Predictions of a model fitted to DFT for possibly hypothetical materials (not calculations).

At the ML-r²SCAN+rVV10 level, Fd-3m ZrMo2(110) on R-3 CrI3(0001) (remark: this method failed a lab check) shows an ideal work of separation of 1.6 J/m2.
At the ML-r2SCAN level, the (051) surface of Ca2MnN3 (Imm2) shows a surface energy per unit area of 1.0 J/m2.
According to ML-r²SCAN with HSE06 band edges, the WIr3/AlN (10-10) interface (remark: this method failed a lab check) has an E_c − E_F at the interface of 3.0 eV.
At the ML-r2SCAN level, BiRhH6 (R-3m, rhombohedral) shows a hole eff. mass of 0.4 m₀.
According to ML-r2SCAN, YNi on diamond(111) has an interfacial energy per unit area (γ_int) of 2.6 J/m2.
According to ML-r2SCAN, Fe2Re3Pt2 (Cmmm) has a Drude plasma frequency of 4.1 eV.
According to ML-r2SCAN, SnTe2 (tin ditelluride) (I-42d, tetragonal) has a conduction-band effective mass of 0.4 m₀.
According to an ML model of a dielectric-dependent hybrid with spin–orbit coupling, the interface of PbHfO3 with KTa0.5Nb0.5O3 on LaScO3(001) (remark: this method failed a lab check) has a conduction band offset E_c(KTa0.5Nb0.5O3) − E_c(PbHfO3) of -0.9 eV.